Estimates for ideal, clean interfaces

TaAs(001) [I41md] with a Nb4O5(101) [P42/nmc] overlayer
functional: estimated r2SCAN+rVV10
work of separation: 3.1 J/m²

Mo(110) on B-ended NbB2(0001) (aluminium diboride structure)
functional: estimated r2SCAN+rVV10
remark: this method has passed no lab check, and failed one on pairs that react
work of separation: 5.09 J/m²